ML estimates for possibly hypothetical materials (not simulated directly).

Mg12Ni3Pt8Rh (R3m, No. 160) by ML-r2SCAN meta-GGA -> DOS at EF 0.338 per eV per atom
Sb2GaBi2 (Ibam) by ML-r2SCAN+rVV10 -> DOS at EF 0.399 per eV per atom
Sc8SnMg2 (C2/m, No. 12) by ML-r2SCAN meta-GGA -> DOS at EF 0.81 per eV per atom
W4Pt2Pd9 (P3m1, No. 156) by ML-DFT (PBEsol) -> DOS at EF 0.79 per eV per atom
LaHfNiGa (F-43m, No. 216) by ML-r2SCAN meta-GGA -> DOS at EF 0.69 per eV per atom
FePdP (P-62m, No. 189) by ML-DFT (PBEsol) -> DOS at EF 0.61 per eV per atom
Pd2Cu4Au5 (P-1, No. 2) by ML-r2SCAN meta-GGA -> DOS at EF 0.290 per eV per atom
Al3BeSe2 (P3m1, No. 156) by ML-r2SCAN meta-GGA -> DOS at EF 0.155 per eV per atom